an ML model of a dielectric-dependent hybrid+SOC gives La0.5Y0.5Al0.25Sc0.75O3/LaScO3 on SrHfO3(001) (remark: this method failed a lab check) a conduction band step from La0.5Y0.5Al0.25Sc0.75O3 to LaScO3 of -0.08 eV. an ML model of a dielectric-dependent hybrid+SOC predicts that the La0.5Y0.5ScO3/Ca0.5Pb0.5SnO3 interface (substrate: CaSnO3(001)) (remark: this method failed a lab check) has a conduction band step from La0.5Y0.5ScO3 to Ca0.5Pb0.5SnO3 of -2.24 eV. an ML model of a dielectric-dependent hybrid+SOC gives the β-Al1.25Ga0.75O3/β-Al1.25In0.5Ga0.25O3 interface (substrate: β-Ga2O3(−201)) (remark: this method failed a lab check) a conduction band step from β-Al1.25Ga0.75O3 to β-Al1.25In0.5Ga0.25O3 of -0.40 eV. an ML model of a dielectric-dependent hybrid+SOC gives PbZrO3/NaSbO3 on CaTiO3(001) (remark: this method failed a lab check) a conduction band step from PbZrO3 to NaSbO3 of -1.19 eV. an ML model of a dielectric-dependent hybrid+SOC gives the Sr0.5Pb0.5SnO3/BaHf0.5Sn0.5O3 interface (substrate: LaGaO3(001)) (remark: this method failed a lab check) a conduction band step from Sr0.5Pb0.5SnO3 to BaHf0.5Sn0.5O3 of 2.43 eV. an ML model of a dielectric-dependent hybrid+SOC gives the Y0.5Bi0.5GaO3/Sr0.5Pb0.5SnO3 interface (substrate: YInO3(001)) (remark: this method failed a lab check) a conduction band step from Y0.5Bi0.5GaO3 to Sr0.5Pb0.5SnO3 of -1.08 eV. an ML model of a dielectric-dependent hybrid+SOC gives the LaAl0.25Lu0.75O3/La0.5Y0.5ScO3 interface (substrate: BaZrO3(001)) (remark: this method failed a lab check) a conduction band step from LaAl0.25Lu0.75O3 to La0.5Y0.5ScO3 of -0.68 eV. an ML model of a dielectric-dependent hybrid+SOC predicts that the SrZr0.5Ti0.5O3/Ba0.5Sr0.5Zr0.75Sn0.25O3 interface (substrate: SrTiO3(001)) (remark: this method failed a lab check) has a conduction band step from SrZr0.5Ti0.5O3 to Ba0.5Sr0.5Zr0.75Sn0.25O3 of 1.15 eV. an ML model of a dielectric-dependent hybrid+SOC predicts that the La0.5Bi0.5ScO3/NaTa0.25Sb0.75O3 interface (substrate: GdScO3(001)) (remark: this method failed a lab check) has a conduction band step from La0.5Bi0.5ScO3 to NaTa0.25Sb0.75O3 of -1.37 eV. an ML model of a dielectric-dependent hybrid+SOC gives BaSnO3/BaSn0.25Ti0.75O3 on SrSnO3(001) (remark: this method failed a lab check) a conduction band step from BaSnO3 to BaSn0.25Ti0.75O3 of 0.59 eV. an ML model of a dielectric-dependent hybrid+SOC predicts that K0.5Ag0.5NbO3/SrZrO3 on La0.5Bi0.5ScO3(001) (remark: this method failed a lab check) has a conduction band step from K0.5Ag0.5NbO3 to SrZrO3 of 2.41 eV. an ML model of a dielectric-dependent hybrid+SOC predicts that Y0.5Bi0.5GaO3/KTa0.75Nb0.25O3 on KTaO3(001) (remark: this method failed a lab check) has a conduction band step from Y0.5Bi0.5GaO3 to KTa0.75Nb0.25O3 of -1.48 eV.